Compound, Space group, System, Method, Result
Ba3CrPdW3, Pm-3m, -, ML-GGA-PBEsol, estimated band gap 0.0 eV
Al₃Ru₁₁, "Cm, No. 8", -, ML-r2SCAN-L, formation energy per atom -0.2 eV/atom
Ca₆Mg₂₁Co₃RuRh₂, "C2, No. 5", (001) surface plane, ML-r²SCAN, surface energy 0.8 J/m^2
AgCaAlTe₃, "P2/c, No. 13", carriers: holes, "ML-HSE06 with spin-orbit coupling where it matters, averaged at 300 K, over all directions", average hole effective mass (HSE06) 0.5 m_0